Estimates, from a fitted model

Columns: ML-estimated band gap E_g [eV]; ML-estimated thermal conductivity [W/m·K]
Tl0.8K0.2InSe2: 1.6 0.470
BaCr3H3S7: 1.5 1.49
Cd0.97Al0.03O: 2.6 6.3
Li3PdS4: 1.4 3.06
RbCu2C3N3OF2 [P2_1/c, No. 14]: 3.3 1.07
Dy3S3BrO8: 4.9 2.07
CuC0.6Zr0.4SNI0.04: 2.9 1.83
Na3CaLa5O10: 5.0 1.52